Machine-learning estimates, not calculations

hexagonal Cd(101̄0)/rhombohedral Ba₃Nb₂O₈(011̄2)
functional: ML-predicted r2SCAN+rVV10
remark: this method failed a lab check: work of separation
work of separation (WoS): 0.49 J m-2

tetragonal SnO₂(100)/cubic SrSe(100)
functional: ML-predicted r2SCAN+rVV10
work of separation (WoS): 0.58 J m-2